Estimates for ideal, clean interfaces

Calculations on orthorhombic CrB(010) on top of hexagonal MnTe(0001) with ML-predicted r²SCAN+rVV10 (remark: this method failed a lab check: work of separation) yield a work of interfacial separation of 1.81 J/m². Calculations on rhombohedral Ti₅Al₂C₃(0001) on top of cubic TmMg(100) with ML-predicted r²SCAN+rVV10 yield a work of interfacial separation of 2.96 J/m². With ML-predicted r²SCAN+rVV10, we obtain for hexagonal Ti₂GaC(101̄0) on top of cubic InAs(110) (remark: this method failed a lab check: work of separation) a work of interfacial separation of 1.23 J/m². Calculations on Pnma CsPbBr3(010) on Immm Rb2PtS2(001) with ML-predicted r²SCAN+rVV10 yield a work of interfacial separation of 0.52 J/m². Calculations on hexagonal Hf₅Ge₃(101̄1) on top of tetragonal NbTe₄(100) with ML-predicted r²SCAN+rVV10 yield a work of interfacial separation of 2.03 J/m². Calculations on bcc V(100) on top of rock-salt TbN(100) with ML-predicted r²SCAN+rVV10 (remark: this method failed a lab check: work of separation) yield a work of interfacial separation of 2.9 J/m². Calculations on rhombohedral PdCoO₂(011̄2) on top of cubic BP(111)B with ML-predicted r²SCAN+rVV10 (remark: this method failed a lab check: work of separation) yield a work of interfacial separation of 1.64 J/m². With ML-predicted r²SCAN+rVV10, we obtain for Fd-3m LuIr2(100) on R-3c LaAlO3(01-12) (remark: this method failed a lab check: work of separation) a work of interfacial separation of 2.63 J/m². Calculations on cubic ScS(100) on top of rhombohedral Ga₂O₃(011̄2) with ML-predicted r²SCAN+rVV10 (remark: this method failed a lab check: work of separation) yield a work of interfacial separation of 1.85 J/m². Calculations on monoclinic Ni₃Sn₄(201̄) on top of orthorhombic Ru₂Si(001) with ML-predicted r²SCAN+rVV10 yield a work of interfacial separation of 3.11 J/m². With ML-predicted r²SCAN+rVV10, we obtain for hexagonal Pt₂Si₃(0001) on top of rhombohedral NiS(022̄1) a work of interfacial separation of 1.73 J/m². Calculations on tetragonal Nb₅Te₄(110) on top of rhombohedral PdCoO₂(0001) with ML-predicted r²SCAN+rVV10 yield a work of interfacial separation of 2.86 J/m². With ML-predicted r²SCAN+rVV10, we obtain for tetragonal YSi₂(001) on top of hexagonal GaN(101̄0) (remark: this method failed a lab check: work of separation) a work of interfacial separation of 1.86 J/m². Calculations on cubic PbSe(100) on top of tetragonal FeGa₃(001) with ML-predicted r²SCAN+rVV10 yield a work of interfacial separation of 0.95 J/m². Calculations on cubic ScSe(100) on top of hexagonal LaCu₂(101̄0) with ML-predicted r²SCAN+rVV10 yield a work of interfacial separation of 1.46 J/m². With ML-predicted r²SCAN+rVV10, we obtain for MAX-phase Ti₂AlN(0001) on top of rhombohedral YI₃(0001) (remark: this method failed a lab check: work of separation) a work of interfacial separation of 0.71 J/m². Calculations on hexagonal Tb(0001) on top of hexagonal YCu₅(112̄1) with ML-predicted r²SCAN+rVV10 yield a work of interfacial separation of 2.98 J/m². With ML-predicted r²SCAN+rVV10, we obtain for Pm-3m HoTl(111) on P6/mmm ScB2(11-20) a work of interfacial separation of 2.75 J/m². Calculations on I41/a SrZnF4(001) on Pca21 Bi2MoO6(100) with ML-predicted r²SCAN+rVV10 yield a work of interfacial separation of 0.76 J/m². With ML-predicted r²SCAN+rVV10, we obtain for monoclinic V₂O₅(001) on top of rhombohedral FeBO₃(101̄4) a work of interfacial separation of 0.34 J/m². With ML-predicted r²SCAN+rVV10, we obtain for Fm-3m HfB12(111) on Pm-3m HfRu(111) a work of interfacial separation of 5.49 J/m². Calculations on rhombohedral Pt₂Te₃(0001) on top of hexagonal CdS(0001)A with ML-predicted r²SCAN+rVV10 (remark: this method failed a lab check: work of separation) yield a work of interfacial separation of 0.35 J/m². With ML-predicted r²SCAN+rVV10, we obtain for fluorite-type PrH₂(111) on top of trirutile MgSb₂O₆(100) (remark: this method failed a lab check: work of separation) a work of interfacial separation of 3.11 J/m². Calculations on cubic TiRu(100) on top of C49 ZrSi₂(010) with ML-predicted r²SCAN+rVV10 yield a work of interfacial separation of 5.06 J/m². With ML-predicted r²SCAN+rVV10, we obtain for Pm-3n Nb3Pt(110) on Cmcm ZrSi(001) a work of interfacial separation of 4.01 J/m². With ML-predicted r²SCAN+rVV10, we obtain for Pm-3m HoTl(111) on Fm-3m Au(100) a work of interfacial separation of 2.84 J/m². Calculations on orthorhombic W₂C(101) on top of cubic ScAl₃(110) with ML-predicted r²SCAN+rVV10 yield a work of interfacial separation of 4.11 J/m². With ML-predicted r²SCAN+rVV10, we obtain for Fd-3m Si(110) on I-42d ZnSnP2(110) a work of interfacial separation of 2.48 J/m². Calculations on tetragonal TiAlN₂(001) [rock salt (100)] on top of cubic YSe(100) with ML-predicted r²SCAN+rVV10 yield a work of interfacial separation of 1.03 J/m². Calculations on tetragonal MnAl(001) on top of antiperovskite Ti₃InN(100) with ML-predicted r²SCAN+rVV10 yield a work of interfacial separation of 3.57 J/m². With ML-predicted r²SCAN+rVV10, we obtain for Pnma PtSi(100) on Fm-3m Ac(100) a work of interfacial separation of 2.76 J/m². Calculations on bcc V(111) on top of tetragonal Ni₃P(110) with ML-predicted r²SCAN+rVV10 yield a work of interfacial separation of 4.28 J/m².